SiPbCO6 [R-3], temperature: 300
functional: ML-r²SCAN
average LTC at room temperature excluding isotope scattering, from r2SCAN Boltzmann transport calculations: 10 W m-1 K-1

BaMo2O6 [Cmce], at 300 K
functional: ML-r²SCAN+U
lattice thermal conductivity without isotope scattering: 3.2 W m-1 K-1

Na$_{7}$LiCaAu$_{3}$I$_{16}$ [Pnma], absolute temperature 300 K
functional: ML-r²SCAN
lattice thermal conductivity without isotope scattering: 0.29 W m-1 K-1

ZnCrTeO$_{6}$ [P$\bar{3}$1c], absolute temperature 300 K
functional: ML-r²SCAN+U
lattice thermal conductivity without isotope scattering: 5 W m-1 K-1